ML-r2SCAN predicts that LiSrPbReO6 in R3 has a mean electron effective mass of 1.91 m_e.
ML-r2SCAN predicts that Ba3Y2Ta6Pt4O29 in C2/m has a mean electron effective mass of 0.99 m_e.
ML-r²SCAN+U+rVV10 predicts that Ti6CBr12 in P-1 has a mean electron effective mass of 16.1 m_e.
ML-r2SCAN predicts that Cs3LiPt2O6 in C2/m has a mean electron effective mass of 3.4 m_e.
ML-r2SCAN gives CaTiWO6 in P-31c a mean electron effective mass of 4.5 m_e.
ML-r2SCAN gives YUN3 in P-421c a mean electron effective mass of 4.5 m_e.
ML-r2SCAN predicts that Pb3TiO5 in P21 has a mean electron effective mass of 0.94 m_e.
ML-r2SCAN predicts that SrPtO3 in Pnma has a mean electron effective mass of 2.14 m_e.
ML-r²SCAN+rVV10 gives C7H7I3O3 in Cm a mean electron effective mass of 3.7 m_e.
ML-r2SCAN gives cadmium fluorosulfate in P-3 a mean electron effective mass of 0.69 m_e.
ML-r²SCAN+rVV10 gives KInSe2 in C2/c a mean electron effective mass of 0.258 m_e.
ML-r2SCAN predicts that Ag3Mg2AsO6 in P63/mcm has a mean electron effective mass of 0.46 m_e.
ML-r2SCAN predicts that calcium molybdate in I41/amd has a mean electron effective mass of 1.30 m_e.
ML-r2SCAN gives Al7VAg6HgO17 in R-3 a mean electron effective mass of 1.30 m_e.
ML-HSE06 + spin-orbit coupling gives Be4Cd3HgSe8 in P3 a mean electron effective mass of 0.201 m_e.
ML-r²SCAN+U predicts that TeMoPd2O8 in P-4 has a mean electron effective mass of 1.63 m_e.